Properties predicted by machine learning for real and hypothetical materials (not first-principles results):

We ran ML-r2SCAN meta-GGA on O7TaY3 [P-1, no. 2] and found that its total integrated IR intensity is 12535 km/mol.
When yttrium orthoniobate (YNbO4) [P2/c, no. 13] is calculated with ML-r2SCAN meta-GGA, the total integrated IR intensity is 6814 km/mol.
We ran ML-r2SCAN meta-GGA on HgS4Sc2 [Fd-3m, no. 227] and found that its total integrated IR intensity is 4766 km/mol.
When InNb(SO4)2 [R-3] is calculated with ML-r²SCAN+U and HSE06, the total integrated IR intensity is 14060 km/mol.
We ran ML-r²SCAN+U and HSE06 on O4TaV [P2/c, no. 13] and found that its total integrated IR intensity is 8153 km/mol.
When As2O8SeSr [C2/m, no. 12] is calculated with ML-r²SCAN+U and HSE06, the total integrated IR intensity is 9421 km/mol.
When yttrium oxyorthosilicate (Y2SiO5) [Pnnm, no. 58] is calculated with ML-r2SCAN meta-GGA, the total integrated IR intensity is 6621 km/mol.
When Ba2N4SbSc [Pmn2_1, no. 31] is calculated with ML-r2SCAN meta-GGA, the total integrated IR intensity is 9375 km/mol.
We ran ML-r2SCAN meta-GGA on ClFNiO7Pb2Se2 [P2_1, no. 4] and found that its total integrated IR intensity is 7242 km/mol.
We ran ML-r2SCAN meta-GGA on Ag3HgNbO4 [P1, no. 1] and found that its total integrated IR intensity is 6431 km/mol.
When Mn4Ni8O3S3Se6 [P2_1, no. 4] is calculated with ML-r2SCAN meta-GGA, the total integrated IR intensity is 4803 km/mol.
When AgCdCl4 [P21/c] is calculated with ML-r2SCAN meta-GGA, the total integrated IR intensity is 780 km/mol.
When AlBaGa3O17P4 [R-3, no. 148] is calculated with ML-r2SCAN meta-GGA, the total integrated IR intensity is 18631 km/mol.
We ran ML-r2SCAN meta-GGA on Ag32AsN15O16S8 [P1, no. 1] and found that its total integrated IR intensity is 8070 km/mol.
When AuRhS2 [P2/c, no. 13] is calculated with ML-r2SCAN meta-GGA, the total integrated IR intensity is 106 km/mol.
When HgMn2S5Zn2 [I-4m2, no. 119] is calculated with ML-r2SCAN meta-GGA, the total integrated IR intensity is 2999 km/mol.
When B3LuO14Pt4 [Pnnm, no. 58] is calculated with ML-r2SCAN meta-GGA, the total integrated IR intensity is 17522 km/mol.
When AgFe4Na3S8 [F-43m, no. 216] is calculated with ML-r2SCAN meta-GGA, the total integrated IR intensity is 4692 km/mol.
We ran ML-r2SCAN meta-GGA on Ba2GaO6Ta [I4/m, no. 87] and found that its total integrated IR intensity is 11456 km/mol.
We ran ML-r2SCAN meta-GGA on AlGaIn2O6 [Pna2_1, no. 33] and found that its total integrated IR intensity is 6904 km/mol.
When BiNiTm [F-43m, no. 216] is calculated with ML-r²SCAN and HSE06, the total integrated IR intensity is 301 km/mol.
We ran ML-r2SCAN meta-GGA on F8Na2SrTh [I-4m2, no. 119] and found that its total integrated IR intensity is 2857 km/mol.
We ran ML-r²SCAN+rVV10 and r²SCAN on H5Na5Te2 [P2_1/c, no. 14] and found that its total integrated IR intensity is 4910 km/mol.
When GeHf2O6 [P321, no. 150] is calculated with ML-r²SCAN+U and HSE06, the total integrated IR intensity is 9144 km/mol.